Estimated by a model fitted to DFT

estimated HSE06 predicts that a complex of Be replacing a Hf atom and a Cr interstitial in HfO2 (space group Pca21) has a binding energy of the complex formed via Be_Hf(-2) + Cr_i(+1) → Be_Hf–Cr_i(-1) of 1.68 eV.
ML-HSE06 predicts that a single Zr vacancy directly beside a single Sr atom replacing Zr in baddeleyite (ZrO2) has a fixed-charge binding energy for Sr_Zr(-2) + v_Zr(0) → Sr_Zr–v_Zr(-2) of 1.11 eV.
surrogate HSE06 gives Zn replacing a Cu atom beside I replacing an O atom in cuprite Cu2O a binding energy (positive if they attract) (between neutral defects) of 1.31 eV.
surrogate HSE06 predicts that Mn replacing a Ga atom next to a Cu_i interstitial in wurtzite GaN has a binding energy at E_F = the valence band's top of -0.65 eV.
ML-predicted HSE06 predicts that the Cu-on-In substitution adjacent to Si occupying one In site in cubic InP (space group F-43m) has a stabilization energy of the pair in Cu_In(0) + Si_In(+1) → Cu_In–Si_In(+1) of 0.2 eV.
ML-estimated HSE06 predicts that a nearest-neighbor pair of scandium replacing a silicon atom and an I_O substitution in α-quartz SiO2 has a charge-neutral pair binding energy of 6.58 eV.
ML-predicted HSE06 predicts that a complex of Cu in place of one B atom and a W_B substitution in BN (space group F-43m) has a binding energy (positive if they attract) (Fermi level at mid-gap) of 2.6 eV.
estimated HSE06 gives the nearest-neighbour configuration of the Ga-on-Si substitution and one Be atom in place of a host C atom in 4H-SiC (space group P63mc) an association energy for Be_C(+1) + Ga_Si(0) → Be_C–Ga_Si(+1) of 1.45 eV.